Learned estimates of DFT results for real and hypothetical materials (not first-principles results):

When non-crystalline Hf0.53Ta0.47 is calculated with ML-r²SCAN (remark: a learned potential made the glass), the mass density is 14.59 g/cm3.
When non-crystalline W0.54Lu0.46 is calculated with ML-r²SCAN (remark: a learned potential made the glass), the mass density is 14.13 g/cm3.
We ran ML-r²SCAN+rVV10 on amorphous Zr41Hf25Ta20Al14 oxide (remark: a learned potential made the glass) and found that its mass density is 6.85 g/cm3.
When Si0.66B0.34O1.83 glass is calculated with ML-r²SCAN+rVV10 (remark: a learned potential made the glass), the mass density is 2.08 g/cm3.